* PbCa<sub>3</sub>Mn<sub>3</sub>TiO<sub>12</sub> (Amm2, #38): ML-r2SCAN+U estimated energy gap 0.0 eV
* Bi3InSn2Se8 (C2/m), Mn on Sn's site, in the growth that favours it most: ML-r2SCAN+rVV10 with HSE06 band edges (remark: further charges may be stable) defect formation enthalpy with the Fermi energy at midgap 0.3 eV
* single-layer MoSe<sub>2</sub> in contact with In(001): ML-r2SCAN+rVV10 work per unit area to rigidly separate the interface 0.4 J/m2
* InGeS<sub>4</sub> (P2<sub>1</sub>/c, #14), In vacancy diffusion, ion charge: 3, path: the easiest: ML-r2SCAN on a learned potential's paths diffusion barrier 1.1 eV